Formula; Theory; Remark; Result
Pnma YAlO3(100) on I4/mmm Bi2O2Se(112); ML-r2SCAN+rVV10 with HSE06 band edges; -; valence band offset ΔEv (positive if lower in Bi2O2Se) -2.28 eV
ScVO4(100) [I41/amd]/WS2(0001) [P63/mmc]; ML-r2SCAN+rVV10 with HSE06 band edges; -; valence band offset ΔEv (positive if lower in WS2) -3.28 eV
Ba2PCl(10-14) [R-3m]/BaSnF6(11-20) [R-3]; ML-r2SCAN+rVV10 with HSE06 band edges; -; valence band offset ΔEv (positive if lower in BaSnF6) 6.56 eV
I-4 ZnAl2Te4(100) on Pnma LaGaO3(110); ML-r2SCAN+rVV10 with HSE06 band edges; -; valence band offset ΔEv (positive if lower in LaGaO3) 1.32 eV
GdTaO4(11-1) [P2/c]/La2SiO5(100) [P21/c], coincidence cell 2; ML-r2SCAN+rVV10 with HSE06 band edges; 4f levels left out; valence band offset ΔEv (positive if lower in La2SiO5) -0.30 eV
Fm-3m CsH(100) on P-3m1 AgScSe2(10-10); ML-r2SCAN+rVV10 with HSE06 band edges; -; valence band offset ΔEv (positive if lower in AgScSe2) 0.88 eV
Ga2Te5(100) [I4/m]/BaSnO3(110) [Pm-3m], coincidence cell 4; ML-r2SCAN+rVV10 with HSE06 band edges; -; valence band offset ΔEv (positive if lower in BaSnO3) 2.14 eV
P4/ncc Sr3SiO5(110) on Fm-3m SrF2(111); ML-r2SCAN+rVV10 with HSE06 band edges; -; valence band offset ΔEv (positive if lower in SrF2) 4.45 eV
NaBr(100) [Fm-3m]/GaAs(100) [F-43m]; ML-r2SCAN+rVV10 with HSE06 band edges; -; valence band offset ΔEv (positive if lower in GaAs) -2.87 eV
BaZnOS(001) [Cmcm]/CdSe(0001)A [P63mc]; ML-r2SCAN+rVV10 with HSE06 band edges; -; valence band offset ΔEv (positive if lower in CdSe) 0.14 eV
MgSe(100) [Fm-3m]/SnF3(110) [Fm-3m], coincidence cell 2; ML-r2SCAN+rVV10 with HSE06 band edges; -; valence band offset ΔEv (positive if lower in SnF3) 2.04 eV
MgSiN2(010) [Pna21]/MgBe2N2(0001) [P-3m1]; ML-r2SCAN+rVV10 with HSE06 band edges; -; valence band offset ΔEv (positive if lower in MgBe2N2) -0.74 eV
F-43m AlSb(110) on Pnma Mg2SiO4(100); ML-r2SCAN+rVV10 with HSE06 band edges; -; valence band offset ΔEv (positive if lower in Mg2SiO4) 3.27 eV
GeO2(10-10) [P3121]/InGaSb2(100) [P-4m2] [zincblende (110)]; ML-r2SCAN+rVV10 with HSE06 band edges; -; valence band offset ΔEv (positive if lower in InGaSb2) -3.77 eV
Fm-3m NaCl(110) on R-3c InF3(10-14); ML-r2SCAN+rVV10 with HSE06 band edges; -; valence band offset ΔEv (positive if lower in InF3) 2.45 eV
CdS(10-10) [P63mc]/Si(100) [Fd-3m]; ML-r2SCAN+rVV10 with HSE06 band edges; -; valence band offset ΔEv (positive if lower in Si) -1.35 eV